A fitted model's guesses.

Within ML-r²SCAN, ZrO2 with a Re3Mg overlayer (remark: a learned potential made the glass) is found to have an unrelaxed interfacial separation energy per unit area of 2.60 J m⁻². Within ML-r²SCAN, ZrO2 with a PtRu overlayer, interfacial oxygen 7 nm⁻² (remark: a learned potential made the glass) is found to have an unrelaxed interfacial separation energy per unit area of 2.13 J m⁻². Within ML-r²SCAN, crystalline Y3ZrN4 on amorphous Al2O3 (remark: a learned potential made the glass) is found to have an unrelaxed interfacial separation energy per unit area of 2.02 J m⁻². SiO2 with an Ir3Co overlayer was studied in ML-r²SCAN (remark: a learned potential made the glass), where its unrelaxed interfacial separation energy per unit area equals 0.66 J m⁻². Within ML-r²SCAN, HfO2 with a Pt3Pb overlayer (remark: a learned potential made the glass) is found to have an unrelaxed interfacial separation energy per unit area of 0.79 J m⁻². Within ML-r²SCAN, ZrO2 with a crystalline Hf3ZrN4 overlayer (remark: a learned potential made the glass) is found to have an unrelaxed interfacial separation energy per unit area of 2.94 J m⁻². HfSiO4 with a PtTi overlayer was studied in ML-r²SCAN (remark: a learned potential made the glass), where its unrelaxed interfacial separation energy per unit area equals 2.17 J m⁻². Al2O3 with a Mn3Pt overlayer, interfacial oxygen 7 nm⁻² was studied in ML-r²SCAN (remark: a learned potential made the glass), where its unrelaxed interfacial separation energy per unit area equals 2.05 J m⁻². MoRu on amorphous HfO2 was studied in ML-r²SCAN (remark: a learned potential made the glass), where its unrelaxed interfacial separation energy per unit area equals 2.53 J m⁻². Within ML-r²SCAN, Al2O3 with a Co3Nb overlayer (remark: a learned potential made the glass) is found to have an unrelaxed interfacial separation energy per unit area of 2.09 J m⁻². Within ML-r²SCAN, SiO2 with a Ba3Rh overlayer (remark: a learned potential made the glass) is found to have an unrelaxed interfacial separation energy per unit area of 2.38 J m⁻². Al2O3 with an AlY overlayer, interfacial oxygen 7 nm⁻² was studied in ML-r²SCAN (remark: a learned potential made the glass), where its unrelaxed interfacial separation energy per unit area equals 2.64 J m⁻². Within ML-r²SCAN, HfO2 with a Ga3Al overlayer, interfacial oxygen 2 nm⁻² (remark: a learned potential made the glass) is found to have an unrelaxed interfacial separation energy per unit area of 2.36 J m⁻². HfSiO4 with a W3Os overlayer was studied in ML-r²SCAN (remark: a learned potential made the glass), where its unrelaxed interfacial separation energy per unit area equals 1.83 J m⁻². HfO2 with an OsRu overlayer was studied in ML-r²SCAN (remark: a learned potential made the glass), where its unrelaxed interfacial separation energy per unit area equals 2.16 J m⁻². ZrO2 with a TaSc overlayer was studied in ML-r²SCAN (remark: a learned potential made the glass), where its unrelaxed interfacial separation energy per unit area equals 4.58 J m⁻².